1. KBaPtTaO₆ (space group Pnnm, #58): ML-r2SCAN+rVV10 shear modulus μ 100 GPa
2. BaSrMg (space group Pnma, #62): ML-r2SCAN electron-phonon resistivity at 300 K 75 μΩ-cm
3. α-MoB-type WB(110)/Ba(110) interface: ML-r2SCAN+rVV10 (remark: this method failed a lab check) interfacial work of separation 2.03 J/m^2
4. TiTa₃Mo₂ (space group P4/mmm, #123): ML-r2SCAN plasma frequency ωp 5.25 eV
5. Mn2PdPtO8 (space group P4mm): ML-r2SCAN+U+rVV10 estimated band-gap energy 0.16 eV
6. ZnHg₆Ge₂Te₉ (space group P3m1, #156), Zn_Hg + Hg_Zn antisite pair, charge: 0: ML-r2SCAN+rVV10 site-exchange energy for two neighboring atoms -0.12 eV
7. Ba₂Al₇Si (space group P4mm, #99): ML-r2SCAN heat of formation -0.27 eV per atom
8. strontium pyrotantalate (space group Cmcm, #63): ML-r2SCANh (remark: without LO-TO splitting) highest-frequency Γ mode without LO–TO splitting 901 cm⁻¹
9. NbW₃C₃Se (space group Pmm2, #25): ML-r2SCAN electron-phonon resistivity at 300 K 25.3 μΩ-cm
10. F-43m Li2AgSb(110) on P63/mmc GaS(0001): ML-r2SCAN+rVV10 with HSE06 band edges valence band discontinuity ΔEv (positive if higher in Li₂AgSb) 2.60 eV
11. Ti₃Ni (space group P4₂/nbc, #133), Ti_Ni + Ni_Ti antisite pair, charge: 0: ML-r2SCAN site-exchange energy for two neighboring atoms 0.97 eV
12. Fm-3m Co2MnGe(110) on Cmce Bi2TeO6(010): ML-r2SCAN+rVV10 (remark: this method failed a lab check) interfacial work of separation 2.10 J/m^2